These calculated values have been blurred a little, so none is exact

formula	symmetry	system	functional	remark	result
low quartz (silicon dioxide)	-	Li–Mg complex (Li_i–Mg_Si)	approximate HSE06	-	(0/-) level relative to the valence band maximum 1.97 eV
2H-tungsten diselenide	-	H–O complex (H_i–O_Se)	approximate HSE06	-	(0/-) level relative to the valence band maximum 1.23 eV
hafnia	No. 29	substitutional C on the O site (C_O)	approximate HSE06	the host may rearrange around C_O(+6); C_O(+6) may not be converged; the host may rearrange around C_O(+4)	(6+/4+) level relative to the valence band maximum 2.67 eV
4H-silicon carbide	No. 186	Cl–Al complex (Cl_C–Al_Si)	approximate HSE06	-	(2+/+) level relative to the valence band maximum 2.21 eV
anatase TiO2	I41/amd	Al on Ti's site next to Y on Ti's site	approximate HSE06	the host may rearrange around Al_Ti–Y_Ti(+1); a lower state of Al_Ti–Y_Ti(+1) may be missing	(+/0) level relative to the valence band maximum 1.31 eV
wurtzite GaN	P63mc	As on N's site next to Cd on Ga's site	approximate HSE06	As_N–Cd_Ga(+3) can rearrange into a lower defect; As_N–Cd_Ga can rearrange into a lower defect	(3+/+) level relative to the valence band maximum 0.39 eV
alpha-aluminum oxide	-	Zr–N complex (Zr_Al–N_O)	approximate HSE06	-	(2+/+) level relative to the valence band maximum 0.43 eV